Approximate values from a learned model for materials that may not exist (not calculations)

With ML-r²SCAN+rVV10 with HSE06 band edges, we obtain for Al (110) deposited on SiB3 (100) (remark: this method failed a lab check) an electron barrier of 0.75 eV.
With ML-r²SCAN+rVV10 with HSE06 band edges, we obtain for Cu (111) deposited on RbBr (100) (remark: this method failed a lab check) an electron barrier of 2.05 eV.
Calculations on RuAl (100) deposited on AlInAs2 (100) [zincblende (110)] with ML-r²SCAN+rVV10 with HSE06 band edges (remark: this method failed a lab check) yield an electron barrier of 0.63 eV.
With ML-r²SCAN+rVV10 with HSE06 band edges, we obtain for Fm-3m NbN(100) on R-3m Bi2Te3(0001) (remark: this method failed a lab check) an electron barrier of -0.98 eV.